These calculated values have been blurred a little, so none is exact

approximate HSE06 gives Lu on Hf's site next to a vacancy of O in monoclinic HfO2 [P21/c] a (-/2-) defect level above the top of the valence band of 5.11 eV. approximate HSE06 gives Si on Al's site next to a vacancy of Al in alpha-Al2O3 [R-3c] (remark: Si_Al–v_Al can rearrange into a lower defect; v_Al can rearrange into a lower defect) a pair binding energy (energy cost of separating the pair) for Si(Al)[+] + V(Al)[3-] → (Si(Al)–V(Al))[2-] of 1.47 eV. approximate HSE06 gives a V(Si)-F(C) pair in 4H-silicon carbide (remark: v_Si can rearrange into a lower defect) a pair binding energy (energy cost of separating the pair) for neutral pair from neutral constituents of 5.68 eV. approximate HSE06 predicts that a Nb(Zr)-La(Zr) pair in monoclinic zirconium dioxide [#14] has a pair binding energy (energy cost of separating the pair) for La(Zr)[-] + Nb(Zr)[+] → (La(Zr)–Nb(Zr))[0] of 0.24 eV.